Estimated by a model fitted to DFT

P6222 NbSi2(10-10) on F-43m GaP(110) / surrogate r²SCAN+rVV10 (remark: this method failed a lab check: work of separation) / interfacial work of separation: 1.7 J m-2
cubic Al(100) on top of cubic RuAl(110) / surrogate r²SCAN+rVV10 / interfacial work of separation: 4.2 J m-2
R-3m AgScO2(11-20) on C2/c ZnSiO3(110) / surrogate r²SCAN+rVV10 / interfacial work of separation: 1.2 J m-2
tetragonal YSi$_{2}$(103) on top of orthorhombic FeAl$_{3}$Si$_{2}$(100) / surrogate r²SCAN+rVV10 / interfacial work of separation: 1.7 J m-2
Y(0001)–TiO$_{2}$(101) (rutile structure) interface / surrogate r²SCAN+rVV10 (remark: this method failed a lab check: a work of adhesion's change between two substrates) / interfacial work of separation: 3.1 J m-2
I41md TaAs(103) on I4/m Ti4O5(101) / surrogate r²SCAN+rVV10 / interfacial work of separation: 2.8 J m-2
hexagonal SrAg$_{5}$(11-21) on top of hexagonal Nb$_{3}$Se$_{4}$(10-10) / surrogate r²SCAN+rVV10 / interfacial work of separation: 1.2 J m-2
tetragonal MnAl(001) on top of orthorhombic BiInO$_{3}$(110) / surrogate r²SCAN+rVV10 (remark: this method failed a lab check: work of separation) / interfacial work of separation: 2.3 J m-2
tetragonal AcOBr(001) on top of tetragonal CaO$_{2}$(001) / surrogate r²SCAN+rVV10 / interfacial work of separation: 0.3 J m-2
P6/mmm TaB2(10-11) on Pm-3m VTc(111) / surrogate r²SCAN+rVV10 / interfacial work of separation: 3.9 J m-2
cubic HoTl(110) on top of rhombohedral B$_{6}$P(10-11) / surrogate r²SCAN+rVV10 (remark: this method failed a lab check: work of separation) / interfacial work of separation: 2.9 J m-2
hexagonal NbB$_{2}$(0001) on top of cubic Pt(110) / surrogate r²SCAN+rVV10 / interfacial work of separation: 6 J m-2
Rh(111)–Ta$_{2}$B(101) (CuAl2 structure) interface / surrogate r²SCAN+rVV10 (remark: this method has passed no lab check, and failed one on pairs that react) / interfacial work of separation: 5.5 J m-2
tetragonal NbAs(101) on top of orthorhombic FeAs$_{2}$(001) / surrogate r²SCAN+rVV10 (remark: this method failed a lab check: work of separation) / interfacial work of separation: 2.7 J m-2
hexagonal Ti$_{2}$AlC(0001) on top of orthorhombic BaCO$_{3}$(001) / surrogate r²SCAN+rVV10 (remark: this method failed a lab check: work of separation) / interfacial work of separation: 1 J m-2
cubic Bi$_{4}$Si$_{3}$O$_{12}$(110) on top of cubic Sr$_{3}$BiN(110) / surrogate r²SCAN+rVV10 / interfacial work of separation: 1.6 J m-2
rhombohedral Bi$_{4}$Se$_{3}$(0001) on top of cubic ZnTe(110) / surrogate r²SCAN+rVV10 (remark: this method failed a lab check: work of separation) / interfacial work of separation: 0.3 J m-2
cubic BAs(111)B on top of cubic Li$_{2}$S(111) / surrogate r²SCAN+rVV10 / interfacial work of separation: 0.5 J m-2
Pm-3m SrTiO3(110) on R3m InGaZnO4(11-20) / surrogate r²SCAN+rVV10 / interfacial work of separation: 1.1 J m-2
tetragonal SrGa$_{4}$(101) on top of cubic TiN(100) / surrogate r²SCAN+rVV10 / interfacial work of separation: 1.1 J m-2
orthorhombic Nb$_{2}$B$_{3}$(010) on top of orthorhombic Cu$_{2}$HgSiS$_{4}$(110) / surrogate r²SCAN+rVV10 (remark: this method failed a lab check: work of separation) / interfacial work of separation: 2.2 J m-2
orthorhombic Fe$_{3}$Al$_{2}$Si$_{4}$(001) on top of tetragonal NbRu(101) / surrogate r²SCAN+rVV10 / interfacial work of separation: 4.1 J m-2
cubic Rb$_{2}$SnCl$_{6}$(100) on top of orthorhombic CsCuO(100) / surrogate r²SCAN+rVV10 / interfacial work of separation: 0.4 J m-2
cubic ZrRu(110) on top of cubic ZrC(100) / surrogate r²SCAN+rVV10 / interfacial work of separation: 2.8 J m-2